{"formula": "Al", "sg": "Fm-3m", "case": "dilute In solute", "xc": "ML-r2SCAN meta-GGA", "enthalpy of solution from the pure element [eV]": 0.82}
{"formula": "YHBr2 bilayer", "xc": "ML-r2SCAN+rVV10", "remark": "this method failed a lab check", "interfacial work of separation [J m-2]": 0.195}
{"formula": "Cl1 S1 Sb1", "sg": "P3m1, no. 156", "xc": "ML-r2SCAN+rVV10", "remark": "without LO-TO splitting", "ω_max(Γ) [cm-1]": 294}
{"formula": "film of a-Ga0.9Sc0.1O1.5 on MoSe2 monolayer", "xc": "ML-r2SCAN with hybrid band edges", "remark": "a learned potential made the glass; this method failed a lab check", "electron barrier height [eV]": 0.02}